{"formula": "Bi(NH3)3F3", "sg": "P21/c", "xc": "ML-r2SCAN+U+rVV10", "estimated direct gap Eg^dir [eV]": 4.36}
{"formula": "BiMn2O2(PO4)", "sg": "Pnma", "xc": "ML-r2SCAN+U", "log-log slope of magnetic moment versus volume": 0.06}